compound	symmetry	system	method	result
GaNbTeO6	P-421m	-	ML-r2SCAN	mean lattice thermal conductivity with one isotope of each element at 300 K by the Boltzmann equation in r2SCAN 2.7 W/(m K)
BaMgO₁₀Si₂Sr₃	#1	at 300 K	ML-r2SCAN	isotopically pure lattice thermal conductivity 1.5 W/(m K)
K₂MgSe₂	#72	temperature: 300	ML-r²SCAN+rVV10	mean lattice thermal conductivity with one isotope of each element at 300 K by the Boltzmann equation in r2SCAN 1.3 W/(m K)
As₄Ca₄Sn	#218	-	ML-r²SCAN+rVV10	mean lattice thermal conductivity with one isotope of each element at 300 K by the Boltzmann equation in r2SCAN 1.7 W/(m K)
C12H14N2S6	P-1	temperature: 300	ML-r²SCAN+rVV10	mean lattice thermal conductivity with one isotope of each element at 300 K by the Boltzmann equation in r2SCAN 1.4 W/(m K)
AuSe2O5	C2/c	at 300 K	ML-r²SCAN+rVV10	isotopically pure lattice thermal conductivity 2.4 W/(m K)
CoCsScTe₃	#63	at 300 K	ML-r²SCAN+rVV10	isotopically pure lattice thermal conductivity 1.5 W/(m K)
LaLu₃S₆	#11	at 300 K	ML-r²SCAN+rVV10	isotopically pure lattice thermal conductivity 4 W/(m K)
AlK₆O₆V	#115	at 300 K	ML-r²SCAN+U+rVV10	isotopically pure lattice thermal conductivity 1.4 W/(m K)
CeIn₄Li₂Mg₆Se₁₅	#146	at 300 K	ML-r²SCAN+rVV10	isotopically pure lattice thermal conductivity 2.8 W/(m K)
ErAsTe	Pnma	at 300 K	ML-r2SCAN	isotopically pure lattice thermal conductivity 5 W/(m K)
Ba₂H₆Zn	#164	-	ML-r2SCAN	mean lattice thermal conductivity with one isotope of each element at 300 K by the Boltzmann equation in r2SCAN 4 W/(m K)
Hg₃OS₄SeZn₃	#2	at 300 K	ML-r²SCAN+rVV10	isotopically pure lattice thermal conductivity 0.7 W/(m K)
Ag₂BiInO₄	#164	at 300 K	ML-r2SCAN	isotopically pure lattice thermal conductivity 7 W/(m K)
BaGeHgS₄	#40	at 300 K	ML-r²SCAN+rVV10	isotopically pure lattice thermal conductivity 0.9 W/(m K)
CsS₄Ta	#147	-	ML-r2SCAN	mean lattice thermal conductivity with one isotope of each element at 300 K by the Boltzmann equation in r2SCAN 1.0 W/(m K)
BeCaHSb	#156	at 300 K	ML-r2SCAN	isotopically pure lattice thermal conductivity 8 W/(m K)
KZnInTe3	I41/a	temperature: 300	ML-r2SCAN	mean lattice thermal conductivity with one isotope of each element at 300 K by the Boltzmann equation in r2SCAN 0.5 W/(m K)
CaSiO3	P-1	-	ML-r2SCAN	mean lattice thermal conductivity with one isotope of each element at 300 K by the Boltzmann equation in r2SCAN 4 W/(m K)
LaNbS₄	#15	-	ML-r2SCAN	mean lattice thermal conductivity with one isotope of each element at 300 K by the Boltzmann equation in r2SCAN 1.4 W/(m K)
PuH₂CP₂O₆	#12	at 300 K	ML-r2SCAN	isotopically pure lattice thermal conductivity 5 W/(m K)
BeMg₄O₅	#12	at 300 K	ML-r²SCAN+U	isotopically pure lattice thermal conductivity 19 W/(m K)
AlC₄Ga₂LiSi₄	#156	temperature: 300	ML-r2SCAN	mean lattice thermal conductivity with one isotope of each element at 300 K by the Boltzmann equation in r2SCAN 36 W/(m K)
HgZnS2	P-4m2	temperature: 300	ML-r2SCAN	mean lattice thermal conductivity with one isotope of each element at 300 K by the Boltzmann equation in r2SCAN 2.1 W/(m K)
Mg₂O₁₀Sr₂V₂Zn	#15	-	ML-r2SCAN	mean lattice thermal conductivity with one isotope of each element at 300 K by the Boltzmann equation in r2SCAN 1.7 W/(m K)
BaMo₂O₈Zn	#4	at 300 K	ML-r2SCAN	isotopically pure lattice thermal conductivity 0.7 W/(m K)
CsSe₂Y	#166	at 300 K	ML-r²SCAN+rVV10	isotopically pure lattice thermal conductivity 3 W/(m K)
AuLiSe	#70	at 300 K	ML-r2SCAN	isotopically pure lattice thermal conductivity 1.2 W/(m K)
Au₅B₃O₁₂	#8	temperature: 300	ML-r2SCAN	mean lattice thermal conductivity with one isotope of each element at 300 K by the Boltzmann equation in r2SCAN 6 W/(m K)
F₃Mo₅O₁₂	#1	at 300 K	ML-r²SCAN+U	isotopically pure lattice thermal conductivity 6 W/(m K)
Ge3Se4	P-1	-	ML-r²SCAN+rVV10	mean lattice thermal conductivity with one isotope of each element at 300 K by the Boltzmann equation in r2SCAN 1.6 W/(m K)
AgAlO₄Si	#82	at 300 K	ML-r2SCAN	isotopically pure lattice thermal conductivity 4 W/(m K)